Approximate values: calculated results with some random noise added.

The EF − Ev at the interface that approximate r²SCAN+rVV10 with HSE06 band edges assigns to Ru (11-20)/ML GaSe (remark: the sheet didn't stay whole; this method failed a lab check: a barrier's change between two contacts, against spectra) is about 1.3 eV.
If you need the (-2/0) CTL above the VBM for the H–N complex (H(i)–N(O)) in monoclinic HfO2, approximate DFT-HSE06 gives about 4.55 eV.
Method: approximate DFT-HSE06; property: (-1/+1) CTL below the CBM; structure: the vacancy–P complex (V(Cd)–P(Te)) in zinc-blende CdTe (No. 216) (remark: the host may rearrange around P_Te–v_Cd(+1); the host may rearrange around P_Te–v_Cd(-1); P_Te–v_Cd can rearrange into a lower defect); value: 1.08 eV.
Applied to an interfacial In_Ge or In_Si defect in the Si0.5Ge0.5/Si(111) heterostructure (1.95 x 10^14 cm^-2) (remark: the alloy is an ordered stand-in), approximate DFT-r2SCAN gives the E_seg (from bulk Si) as about -0.22 eV.
For a system consisting of the Si–Sc complex (Si(Hf)–Sc(Hf)) in HfO2 (hafnium oxide) (No. 29) (remark: the host may rearrange around Sc_Hf–Si_Hf(+1); the host may rearrange around Sc_Hf–Si_Hf(+2)), the approximate DFT-HSE06 (+1/+2) CTL above the VBM is 0.61 eV.
According to approximate DFT-r2SCAN, the migration barrier ΔEm in all three dimensions (upper limit) for W migration by the interstitial mechanism in La2O3 (P-3m1, hexagonal, charge +2) equals about 2.98 eV.
The approximate DFT-HSE06 ΔE (main interface site → interstitial site in Si interior) for Cl as an interstitial at the interface of Si0.5Ge0.5 on Si(001) (1.69×10¹⁴ per cm²) (remark: the alloy is an ordered stand-in) is 0.09 eV.
Question: For the N–Al complex (N(Ge)–Al(Ge)) in diamond-cubic Ge, what is the E_rel (lowest found at r = 4.71 Å, q = 0, zero at the nearest pair) in approximate DFT-r2SCAN? Answer: 1.1 eV.
Approximate DFT-r2SCAN (0/+1) CTL above the VBM for B on C's site next to B on C's site in 3C-SiC (F-43m): about 0.4 eV.
If you need the valence-band offset (GaSe minus ZrSe2) for 1L-ZrSe2/1L-GaSe (remark: this method failed a lab check: barrier for holes), approximate r²SCAN+rVV10 with HSE06 band edges gives -0.66 eV.
For P6_3/m Si3N4 (10-10) on Pnma GdScO3 (001) (remark: 4f levels left out), the valence-band offset (Si3N4 minus GdScO3) expected from approximate r²SCAN+rVV10 with HSE06 band edges is 2.19 eV.
Within the approximate DFT-r2SCAN approximation, the partition energy in In0.25Ga0.75As relative to GaAs for Sc substituting for Ga or In at the In0.25Ga0.75As/GaAs(001) interface (1.56 x 10^14 cm^-2) takes the value -0.34 eV.
In the approximate r²SCAN+rVV10 with HSE06 band edges description of Ia-3 Lu2O3 (110) on R-3 MgTiO3 (10-14), the valence-band offset (Lu2O3 minus MgTiO3) is 0.39 eV.
Applied to 1L-SiH/1L-WSTe (remark: this method failed a lab check: barrier for holes), approximate r²SCAN+rVV10 with HSE06 band edges gives the valence-band offset (WSTe minus SiH) as 0.86 eV.
System: Rh alloyed with Sn (T = 400 K); functional: approximate DFT-r2SCAN; E_seg at the most stable site: about -0.72 eV.
For Sc substituting for Al or Ga at the Al0.5Ga0.5As/GaAs(001) interface (1.56 x 10^14 cm^-2), the energy at the Ga site in bulk Al0.5Ga0.5As relative to the main interface site expected from approximate DFT-r2SCAN is 0.03 eV.
The approximate DFT-r2SCAN number for the site energy w.r.t. the main interface site (substitutional, bulk-like Ge) of substitutional Ga on Ge or Si sites at the Ge/Si0.25Ge0.75(001) interface (1.59 x 10^14 cm^-2) (remark: the alloy is an ordered stand-in) is -0.05 eV.
